Estimates, from a fitted model

For each compound: ML-estimated band gap [eV]; ML-estimated static permittivity; ML-estimated heat of formation [eV/atom]; ML-estimated average atomic volume [Å³]; ML-estimated Young's modulus E [GPa]
BaScAlTe$_2$Se$_2$ | 1.80, 12.9, -1.56, 30.5, 45.3
K$_2$In$_3$CuS$_6$ | 2.05, 9.4, -0.96, 25.6, 41.9
HfHg$_3$Se$_2$Br$_6$ | 2.42, 17.4, -0.89, 30.3, 22.2
BiCl$_{0.15}$Br$_{0.85}$ | 0.38, 26.8, -0.53, 33.4, 19.5
AlN$_{0.9}$P$_{0.1}$ | 4.92, 10.0, -1.51, 11.23, 283
NaLa$_5$Se$_8$ | 2.10, 20.7, -2.19, 26.0, 76
BaHf$_{0.5}$C$_{0.5}$O$_3$ | 5.13, 18.1, -3.12, 14.41, 146
K$_3$Br$_2$AsSe$_{11}$ | 1.88, 10.2, -0.57, 30.2, 19.0
Mg$_{0.7}$Ca$_{0.3}$MnN$_2$ | 1.35, 17.7, -0.78, 10.66, 233
As0.85P0.15 | 0.37, 19.6, 0.01, 22.0, 59
Sr$_2$TaLaO$_6$ (P2$_1$/c, no. 14) | 4.53, 29.0, -3.43, 14.90, 158
Cd$_3$SbBrO$_4$ | 2.99, 11.2, -1.32, 17.30, 56
Sm$_4$TiS$_4$O$_4$ | 1.13, 27.8, -3.02, 18.00, 122
In4Cu2O7 | 2.07, 9.6, -1.56, 13.35, 124
Zn$_{0.7}$Cd$_{0.3}$Bi$_4$Pb$_2$S$_9$ | 1.14, 73, -0.44, 24.7, 51
Cu$_2$RuSe$_4$ | 0.46, 10.9, -0.28, 20.5, 49.7
La(AgSe)$_3$ | 1.20, 15.4, -0.90, 24.0, 49.8
RbCa0.98Tm0.02Br1.8I1.2 | 5.53, 6.9, -2.10, 38.1, 20.4
Ba$_2$Sm$_{0.01}$Y$_{0.99}$NbO$_6$ (R-3, no. 148) | 3.85, 43.0, -3.43, 15.02, 206
Sn$_3$MoO$_6$ (C2/c, no. 15) | 2.32, 27.0, -1.70, 16.48, 44.9
YCoOS | 1.00, 18.2, -2.17, 15.60, 115
Ho$_5$Al$_3$V$_2$O$_{17}$ | 2.98, 16.5, -3.46, 11.41, 218
Dy0.95Sc0.05TaO4 | 5.00, 17.3, -3.56, 12.31, 193
Rb$_2$Sn$_2$Pt$_3$S$_8$ | 1.68, 10.3, -0.74, 25.1, 35.6
VGaSe4 | 1.07, 11.7, -0.66, 24.4, 37.0
Cs0.3LuRb0.7CdTe3 (Cmcm) | 1.77, 12.1, -1.15, 35.4, 30.8
CaGd2CdO5 | 4.20, 20.2, -3.12, 14.26, 144
Bi$_2$Se$_{1.49}$Te$_{1.51}$ | 0.22, 94, -0.22, 31.2, 49.1
CsZnI$_3$ | 4.00, 6.8, -1.21, 42.7, 14.8
Zn$_{0.9}$Ba$_{0.1}$O | 3.14, 10.0, -1.91, 12.89, 110
TlNbS3 (Pnma) | 0.86, 32.3, -0.86, 22.9, 45.6
Tl$_2$Bi$_{0.5}$La$_{0.5}$P$_2$S$_7$ | 2.15, 17.9, -0.63, 25.5, 31.3